Surrogate-model predictions

| Compound | Symmetry | System | Functional | Result |
|---|---|---|---|---|
| ZB GaAs | - | Fe_Ga-Fe_Ga pair | estimated HSE06 | stabilization energy of the pair in Fe_Ga(-1) + Fe_Ga(-1) → Fe_Ga–Fe_Ga(-2) -0.28 eV |
| tungstenite (WS2) | P63/mmc | Al at a site normally held by W immediately neighbouring substitutional Re on the W site | estimated HSE06 | binding energy with the Fermi level at the valence band's top 0.45 eV |
| wurtzite AlN | P63mc | Cl interstitial in the first coordination shell of Be substituting for Al | surrogate HSE06 | binding energy (positive if they attract) (Be_Al(-1) + Cl_i(+1) → Be_Al–Cl_i(0)) 1.8 eV |
| InGaZnO4 | P2/m | Ge on the In site beside Ga replacing an In atom, an ordered alloy | surrogate HSE06 | binding energy of the +1 complex -0.01 eV |